These calculated values have been blurred a little, so none is exact

[approximate HSE06] alpha-Al2O3 (R-3c), O vacancy: (+2/+1) thermodynamic transition level below the conduction band edge = 5.21 eV
[approximate HSE06] hafnium(IV) silicate (I41/amd, No. 141), complex formed by an O vacancy and interstitial H (V_O–H_i) (remark: the atom fills the vacancy): (+3/+1) thermodynamic transition level above the valence band edge = 2.38 eV
[approximate HSE06] hafnium(IV) oxide (Pca21, No. 29), complex formed by a Sc-on-Hf substitution and a Ta-on-Hf substitution (Sc_Hf–Ta_Hf) (remark: some electrons of Sc_Hf–Ta_Hf(-6) may be the host's own; Sc_Hf–Ta_Hf(-6) may not be converged; some electrons of Sc_Hf–Ta_Hf(-8) may be the host's own; Sc_Hf–Ta_Hf(-8) may not be converged): (-6/-8) thermodynamic transition level above the valence band edge = 5.61 eV
[approximate HSE06] indium gallium zinc oxide (P2/m, No. 10), complex formed by an Al-on-Ga substitution and a Hf-on-In substitution (Al_Ga–Hf_In), atomically ordered alloy: complex binding energy (> 0 is attractive) for (Al_Ga–Hf_In)^• formed from Al_Ga^× + Hf_In^• = -0.03 eV
[approximate HSE06] ZB indium monophosphide, complex formed by a Se-on-P substitution and an In vacancy (Se_P–V_In) (remark: Se_P–v_In can rearrange into a lower defect; v_In can rearrange into a lower defect): complex binding energy (> 0 is attractive) for (Se_P–V_In)′′ formed from Se_P^• + V_In′′′ = 1.25 eV
[approximate HSE06] hafnium zirconate (Pc, No. 7), complex formed by a F-on-O substitution and an Y-on-Hf substitution (F_O–Y_Hf), atomically ordered alloy: complex binding energy (> 0 is attractive) for (F_O–Y_Hf)^• formed from F_O^• + Y_Hf^× = -0.13 eV
[approximate HSE06] diamond-cubic germanium, complex formed by a substitutional Al dopant and a substitutional Al dopant (Al_Ge–Al_Ge): complex binding energy (> 0 is attractive) for (Al_Ge–Al_Ge)′ formed from Al_Ge′ + Al_Ge′ + h⁺ = -0.53 eV
[approximate HSE06] 4H-carborundum (P63mc, No. 186), complex formed by a P-on-C substitution and a C vacancy (P_C–V_C): complex binding energy (> 0 is attractive) for (P_C–V_C)′ formed from P_C^• + V_C′′ = 2.23 eV
[approximate HSE06] wurtzite aluminium nitride, complex formed by a Si-on-Al substitution and a native N interstitial (Si_Al–N_i): complex binding energy (> 0 is attractive) for Fermi level in the middle of the gap = 1.18 eV
[approximate HSE06] monoclinic ZrO2 (P21/c), Cl on O's site next to Sr on Zr's site: (+4/+3) thermodynamic transition level above the valence band edge = 0.62 eV
[approximate HSE06] diamond cubic elemental silicon (Fd-3m, No. 227), complex formed by a substitutional Au dopant and a substitutional Ge dopant (Au_Si–Ge_Si): complex binding energy (> 0 is attractive) for (Au_Si–Ge_Si)^× formed from Au_Si^× + Ge_Si^× = -0.32 eV
[approximate r2SCAN] Ga2O3 (C2/m), Sn migration by the interstitial mechanism, β-phase, charge +2: migration energy along [0 1 0] = 1.08 eV
[approximate HSE06] wurtzite gallium mononitride (P63mc, No. 186), complex formed by a C-on-Ga substitution and a native N interstitial (C_Ga–N_i): complex binding energy (> 0 is attractive) for Fermi level in the middle of the gap = 2.13 eV
[approximate HSE06] alpha-quartz SiO2 (P3221), S on O's site next to a vacancy of O: complex binding energy (> 0 is attractive) for (S_O–V_O)′ formed from S_O^× + V_O′ = 0.35 eV
[approximate r2SCAN] bixbyite yttrium sesquioxide, interstitial H (H_i) diffusion, -1 charge state (remark: The lowest form's or the saddle's largest moves, in the smaller cell and then in HSE06, add up to over 0.8 Å, so HSE06's value is less sure): migration barrier in all three dimensions = 1.32 eV